A fitted model's guesses.

cubic barium selenide (100)/orthorhombic Sr2GeSe4(100) heterojunction
functional: ML-r2SCAN+rVV10 with HSE06 band edges
ΔEv (BaSe relative to Sr2GeSe4): 0.5 eV

trigonal SrZn2As2(0001)/tetragonal SrCu2O2(100) heterojunction
functional: ML-r2SCAN+rVV10 with HSE06 band edges
ΔEv (SrZn2As2 relative to SrCu2O2): 1.2 eV